Machine-learning estimates, not calculations

According to ML-r2SCAN+rVV10, the interface between W(110) and N-terminated antiperovskite-type Ti3AlN(001) (remark: this method has passed no lab check, and failed one on pairs that react) has an ideal work of separation of 4.05 J/m2.

According to ML-r2SCAN+rVV10, I41md TaAs(001) on P4/mcc TaTe4(100) has an ideal work of separation of 2.2 J/m2.

According to ML-r2SCAN+rVV10, Pa-3 PdAs2(100) on Pnma MoO3(100) (remark: this method failed a lab check: work of separation) has an ideal work of separation of 0.46 J/m2.

According to ML-r2SCAN+rVV10, HfSiO4(101) (I41/amd) on top of Ca4As2O(001) (I4/mmm) has an ideal work of separation of 1.52 J/m2.

At the ML-r2SCAN+rVV10 level, Ti3AlN(110) (Pm-3m) on top of Ti3Se4(10-10) (P63/m) shows an ideal work of separation of 2.69 J/m2.

According to ML-r2SCAN+rVV10, Fm-3m LaBi(100) on Fm-3m K2SiF6(111) (remark: this method failed a lab check: work of separation) has an ideal work of separation of 0.29 J/m2.

At the ML-r2SCAN+rVV10 level, LiZn(110) (Fd-3m) on top of SrCN2(11-20) (R-3m) (remark: this method failed a lab check: work of separation) shows an ideal work of separation of 1.05 J/m2.

At the ML-r2SCAN+rVV10 level, LuRh2(110) (Fd-3m) on top of HgCdTe2(100) (P-4m2) [zincblende (110)] (remark: this method failed a lab check: work of separation) shows an ideal work of separation of 2.11 J/m2.

At the ML-r2SCAN+rVV10 level, Pbam PbZrO3(100) on Fm-3m Rb2Se(110) shows an ideal work of separation of 0.8 J/m2.

According to ML-r2SCAN+rVV10, FeRh(111) (Pm-3m) on top of K3P(0001) (P63/mmc) (remark: this method failed a lab check: work of separation) has an ideal work of separation of 0.95 J/m2.

At the ML-r2SCAN+rVV10 level, TiGa3(001) (I4/mmm) on top of Ti5Te4(110) (I4/m) shows an ideal work of separation of 1.47 J/m2.

At the ML-r2SCAN+rVV10 level, Al(110) (Fm-3m) on top of BaTiF6(11-20) (R-3m) (remark: this method failed a lab check: work of separation) shows an ideal work of separation of 0.47 J/m2.

According to ML-r2SCAN+rVV10, ZrGe2(021) (Cmcm) on top of MnSb(10-10) (P63/mmc) has an ideal work of separation of 1.55 J/m2.

At the ML-r2SCAN+rVV10 level, TiSi2(111) (Fddd) on top of NiSi2(111) (Fm-3m) shows an ideal work of separation of 1.85 J/m2.

At the ML-r2SCAN+rVV10 level, Nb3Au(110) (Pm-3n) on top of Cu(110) (Fm-3m) shows an ideal work of separation of 4.43 J/m2.

According to ML-r2SCAN+rVV10, the interface between CuAu(101) and rutile-type MgF2(110) (remark: this method failed a lab check: a work of adhesion's change between two substrates) has an ideal work of separation of 0.56 J/m2.

At the ML-r2SCAN+rVV10 level, Na2PtO2(011) (Immm) on top of BaCO3(001) (Pnma) shows an ideal work of separation of 1.12 J/m2.

At the ML-r2SCAN+rVV10 level, P6/mmm ThNi2(10-11) on P63/mmc Re(10-10) shows an ideal work of separation of 4.09 J/m2.

At the ML-r2SCAN+rVV10 level, P42/mnm IrO2(100) on P63/mmc Pt2B(0001) shows an ideal work of separation of 2.42 J/m2.

According to ML-r2SCAN+rVV10, Nb(111) (Im-3m) on top of ZrRu(100) (Pm-3m) has an ideal work of separation of 5.15 J/m2.

At the ML-r2SCAN+rVV10 level, SiO2(10-11) (P3221) on top of XeF2(101) (I4/mmm) shows an ideal work of separation of 1.44 J/m2.

According to ML-r2SCAN+rVV10, CoPt(100) (P4/mmm) on top of LaAlO3(11-20) (R-3c) (remark: this method failed a lab check: work of separation) has an ideal work of separation of 1.9 J/m2.

At the ML-r2SCAN+rVV10 level, ZnSnAs2(100) (I-42d) on top of Ba2PbO4(001) (I4/mmm) shows an ideal work of separation of 1 J/m2.

At the ML-r2SCAN+rVV10 level, Fm-3m LaS(100) on Pm-3m YZn(110) shows an ideal work of separation of 1.25 J/m2.

According to ML-r2SCAN+rVV10, Fd-3m Ge(100) on P63mc PbI2(0001) has an ideal work of separation of 0.25 J/m2.

According to ML-r2SCAN+rVV10, K3AuO(110) (Pm-3m) on top of Ba3SiO5(112) (I4/mcm) has an ideal work of separation of 1.24 J/m2.

According to ML-r2SCAN+rVV10, FeCo(110) (Pm-3m) on top of Zr5Ge3(0001) (P63/mcm) has an ideal work of separation of 3.46 J/m2.

According to ML-r2SCAN+rVV10, Al(111) (Fm-3m) on top of NbIr(100) (P4/mmm) has an ideal work of separation of 4.66 J/m2.

According to ML-r2SCAN+rVV10, Cmcm ZrSi2(021) on P4/mmm MnPd(101) has an ideal work of separation of 3.11 J/m2.

At the ML-r2SCAN+rVV10 level, ScSb(100) (Fm-3m) on top of Ti5Te4(110) (I4/m) shows an ideal work of separation of 0.56 J/m2.

At the ML-r2SCAN+rVV10 level, MgRh2O4(111) (Fd-3m) on top of AlN(10-10) (P63mc) shows an ideal work of separation of 2.55 J/m2.

According to ML-r2SCAN+rVV10, LaRh(010) (Cmcm) on top of In2O3(110) (Ia-3) (remark: this method failed a lab check: work of separation) has an ideal work of separation of 2.32 J/m2.